These calculated values have been blurred a little, so none is exact

approximate HSE06 run on bulk hexagonal BN, B_N-V_N pair finished: position of the +1/0 level above the VBM = 2.33 eV
approximate r2SCAN run on Ni [Fm-3m], germanium migration by the vacancy mechanism, fcc, on Ni's site, paired with a vacancy of Ni finished: activation energy for migration (in all three dimensions) = 0.85 eV
approximate HSE06 run on 4H-SiC, interstitial N next to interstitial N finished: 0/-2 ionization level above the VBM = 2.09 eV
approximate r2SCAN run on InGaZnO4 [P2/m], Be(i) in the +2 charge state, ordered crystalline finished: migration energy (along [0 1 0]) = 1.8 eV
approximate HSE06 run on diamond-cubic Ge [Fd-3m], Ga atom occupying a Ge site paired with substitutional S on the Ge sublattice finished: transition level above valence band (+1/0) = 0.79 eV
approximate r2SCAN run on SnO2 [P42/mnm], interstitial Pt atoms in charge state +2, rutile finished: migration barrier (along [0 0 1]) = 1.11 eV
approximate HSE06 run on bixbyite In2O3 [Ia-3], single O interstitial directly beside Sn at a site normally held by In finished: ε(+2/+1) referenced to the valence band edge = 0.8 eV
approximate r2SCAN run on rock salt zirconium nitride, vacancy-mediated vanadium diffusion on the zirconium sublattice (remark: The lowest form has the vacancy as far from the guest as the definition allows, so they may repel, and be kept together only by the definition) finished: migration barrier for 3D percolation = 3.89 eV
approximate HSE06 run on tetragonal SrTiO3 [I4/mcm], complex of a vacancy on the Sr site and a missing Sr atom (remark: sensitive to the host's soft mode; the perfect host can distort, which the reference lacks; the host may rearrange around v_Sr–v_Sr(-1); v_Sr–v_Sr(-4) may not be converged) finished: E(-1/-4) − E_VBM = 0.93 eV
approximate HSE06 run on cuprite Cu2O, In in interstitial configuration, q = +1 finished: hopping barrier for long-range diffusion (in all three dimensions) = 0.75 eV
approximate HSE06 run on alpha-Al2O3, N_O-H_i pair finished: +1/0 level relative to the VBM = 0.41 eV
approximate HSE06 run on HfZrO4 [Pc], carbon replacing an oxygen atom next to a hydrogen interstitial, an ordered alloy finished: binding energy with pair and constituents neutral = 3.73 eV